## Cu4Li8Sn3Sb (I4/mmm)
ML-DFT-r2SCAN results
elastic shear modulus: 35.1 GPa

## LaP2 (Pnnm)
ML-r2SCAN+rVV10 results
elastic shear modulus: 39.7 GPa

## Li2SrCaBi2 (P-3m1)
ML-r2SCAN+rVV10 results
elastic shear modulus: 28.6 GPa

## Mg4WAu6Be6 (P-6m2)
ML-DFT-PBEsol results
elastic shear modulus: 51 GPa

## Ag2In2SSe3 (C2)
ML-r2SCAN+rVV10 results
elastic shear modulus: 12.7 GPa

## Ba5Li4Al3S10 (R3m)
ML-DFT-r2SCAN results
elastic shear modulus: 25.0 GPa

## K2SnN2 (I4/mmm)
ML-r2SCAN+U results
elastic shear modulus: 20.0 GPa

## HfZrCo9Si2Ge (Immm)
ML-DFT-PBEsol results
elastic shear modulus: 106 GPa

## Li2Sn(OH)6 (P21/c)
ML-DFT-r2SCAN results
elastic shear modulus: 25.6 GPa

## Ba2SrGa18Ir3 (P63mc)
ML-DFT-r2SCAN results
elastic shear modulus: 48.4 GPa

## Ru15AlB24 (P3m1)
ML-DFT-r2SCAN results
elastic shear modulus: 181 GPa

## MgRhBa2 (R3m)
ML-DFT-r2SCAN results
elastic shear modulus: 5.3 GPa

## Zn3FeCu3Au7 (P63/mmc)
ML-DFT-r2SCAN results
elastic shear modulus: 29.3 GPa

## Ca2RhPdZn (R-3m)
ML-DFT-r2SCAN results
elastic shear modulus: 29.6 GPa

## Y2Ta6ZnNi4Se23 (P3m1)
ML-r2SCAN+rVV10 results
elastic shear modulus: 19.7 GPa

## CoRh2Zn (P4/mmm)
ML-DFT-r2SCAN results
elastic shear modulus: 86 GPa

## Be3BiN (P-3m1)
ML-DFT-r2SCAN results
elastic shear modulus: 38.4 GPa

## Sc2AuGe (P21/m)
ML-DFT-r2SCAN results
elastic shear modulus: 49.0 GPa

## BaSc4Ru3Sn (P4/nmm)
ML-DFT-r2SCAN results
elastic shear modulus: 31.3 GPa

## Na2ZnGeO4 (Pc)
ML-DFT-r2SCAN results
elastic shear modulus: 28.9 GPa

## Nb14Al2Au2C9 (P3112)
ML-DFT-r2SCAN results
elastic shear modulus: 118 GPa

## Th4GaC3 (P63/m)
ML-DFT-PBEsol results
elastic shear modulus: 44.1 GPa

## Pb3CuRu4O14 (R-3m)
ML-DFT-r2SCAN results
elastic shear modulus: 89 GPa

## LaMn2Al9 (P31m)
ML-DFT-r2SCAN results
elastic shear modulus: 52 GPa